# Estimates from a network trained on simulations for possibly hypothetical materials (not simulated directly)

We ran ML-r²SCAN and HSE06 on Ag<sub>6</sub>CaMg<sub>2</sub>O<sub>12</sub>Si<sub>3</sub> in R-3m and found that its static dielectric constant is 9.1.